According to ML-DFT-HSE06, a BaCa2O13Si4Zr(20-1) slab in P-1, no. 2 (from the bulk band edges) has a conduction band minimum below the vacuum level of 1.34 eV.
According to ML-r2SCAN+rVV10, a Li5SbTe(001) slab in P4/mmm, no. 123 (from the bulk band edges) has a conduction band minimum below the vacuum level of 2.31 eV.
At the ML-r2SCAN+U level, the (011) surface of CeB2S4Cl in P-1 (from the bulk band edges) shows a conduction band minimum below the vacuum level of 4.51 eV.
According to ML-DFT-HSE06, a Ba24Nb15O64Sb(11-20) slab in R3m, no. 160 (from the bulk band edges) has a conduction band minimum below the vacuum level of 0.54 eV.
At the ML-DFT-HSE06 level, a BrMoO4Yb(110) slab in C2/m, no. 12 (from the bulk band edges) shows a conduction band minimum below the vacuum level of 6.41 eV.
At the ML-DFT-HSE06 level, a Hf2O6Th(111) slab in C2/c, no. 15 (from the bulk band edges) shows a conduction band minimum below the vacuum level of 1.73 eV.
At the ML-r2SCAN+U level, a FFeO4Se(001) slab in C2/c, no. 15 (from the bulk band edges) shows a conduction band minimum below the vacuum level of 6.88 eV.
At the ML-DFT-r2SCAN level, a GeLi2Na2O4(101) slab in P-1, no. 2 (from the bulk band edges) shows a conduction band minimum below the vacuum level of 0.79 eV.
At the ML-DFT-HSE06 level, a MnS2Sn(001) slab in P21/c, no. 14 (from the bulk band edges) shows a conduction band minimum below the vacuum level of 3.79 eV.
At the ML-r2SCAN+rVV10 level, a Ba4KOSb3(112) slab in I4/mcm, no. 140 (from the bulk band edges) shows a conduction band minimum below the vacuum level of 1.09 eV.
At the ML-r2SCAN+rVV10 level, a (103) slab of rubidium tetrachloropalladate(II) in P4/mmm, no. 123 (from the bulk band edges) shows a conduction band minimum below the vacuum level of 3.95 eV.
According to ML-r2SCAN+U, a MnO8Sn6(100) slab in Fm-3m, no. 225 (from the bulk band edges) has a conduction band minimum below the vacuum level of 3.21 eV.
According to ML-DFT-HSE06, the (010) surface of TlSb2F7 in C2/c (from the bulk band edges) has a conduction band minimum below the vacuum level of 2.32 eV.
According to ML-DFT-r2SCAN, a B1 cadmium monoxide(210) slab (from the bulk band edges) has a conduction band minimum below the vacuum level of 5.16 eV.
According to ML-DFT-HSE06, a Se4SnY2(001) slab in Pnma, no. 62 (from the bulk band edges) has a conduction band minimum below the vacuum level of 3.60 eV.
According to ML-DFT-HSE06, a Mn4O8Sr(10-1) slab in C2/m, no. 12 (from the bulk band edges) has a conduction band minimum below the vacuum level of 3.79 eV.